Estimates for ideal, clean interfaces

When Pm-3m ZrRh3(111) on P63/mmc Ti2InN(0001) is calculated with estimated r2SCAN+rVV10, the work per unit area to separate the interface into two free surfaces is 5.26 J m⁻².
When the trigonal CaMg2N2(0001)/tetragonal HfGeO4(112) interface is calculated with estimated r2SCAN+rVV10, the work per unit area to separate the interface into two free surfaces is 2.05 J m⁻².
When the cubic Au(110)/cubic ZnAl2O4(110) interface is calculated with estimated r2SCAN+rVV10 (remark: this method failed a lab check: work of separation), the work per unit area to separate the interface into two free surfaces is 0.93 J m⁻².
We ran estimated r2SCAN+rVV10 on C2/m Pt3Si(110) on P63/mmc Be(10-11) and found that its work per unit area to separate the interface into two free surfaces is 3.81 J m⁻².
We ran estimated r2SCAN+rVV10 on the tetragonal Fe2B(001)/hexagonal Sr(0001) interface and found that its work per unit area to separate the interface into two free surfaces is 2.35 J m⁻².
We ran estimated r2SCAN+rVV10 on Cmcm CsCuO(100) on Pm-3m Ca3SnO(110) and found that its work per unit area to separate the interface into two free surfaces is 0.7 J m⁻².
When P6/mmm AlB2(10-11) on Cmcm Pd3S(111) is calculated with estimated r2SCAN+rVV10, the work per unit area to separate the interface into two free surfaces is 3.03 J m⁻².
When the cubic Ti2C(111)/hexagonal LaZn5(0001) interface is calculated with estimated r2SCAN+rVV10, the work per unit area to separate the interface into two free surfaces is 3.96 J m⁻².
When the orthorhombic NiB(110)/hexagonal Mg(10-11) interface is calculated with estimated r2SCAN+rVV10, the work per unit area to separate the interface into two free surfaces is 2.96 J m⁻².
When the cubic Rh(111)/orthorhombic V2MoO8(010) interface is calculated with estimated r2SCAN+rVV10 (remark: this method failed a lab check: work of separation), the work per unit area to separate the interface into two free surfaces is 1.79 J m⁻².
When the cubic SrCl2(110)/cubic Sc2O3(110) interface is calculated with estimated r2SCAN+rVV10, the work per unit area to separate the interface into two free surfaces is 1.15 J m⁻².
We ran estimated r2SCAN+rVV10 on P63/mmc NiAs(10-11) on Fd-3m Ge(111) (remark: this method failed a lab check: work of separation) and found that its work per unit area to separate the interface into two free surfaces is 1.92 J m⁻².
We ran estimated r2SCAN+rVV10 on P-31m Ta2N(0001) on P4/nmm BaHCl(001) (remark: this method failed a lab check: work of separation) and found that its work per unit area to separate the interface into two free surfaces is 0.73 J m⁻².
When I-42m Cu2CdGeTe4(001) on Fm-3m NaCl(100) is calculated with estimated r2SCAN+rVV10, the work per unit area to separate the interface into two free surfaces is 0.23 J m⁻².
We ran estimated r2SCAN+rVV10 on the rhombohedral Y2C(0001)/rhombohedral Ge4As2Te7(0001) interface (remark: this method failed a lab check: work of separation) and found that its work per unit area to separate the interface into two free surfaces is 2 J m⁻².
When P63/mmc Ti3AlC2(0001) on Fd-3m ZrW2(111) is calculated with estimated r2SCAN+rVV10, the work per unit area to separate the interface into two free surfaces is 5.5 J m⁻².